Estimates, from a fitted model

# ML-estimated lattice thermal conductivity [W/(m K)]; ML-estimated melting point [K]; ML-estimated bulk modulus B [GPa]
Nd₂Fe₁₂Au₇ | 2.97, 1500, 129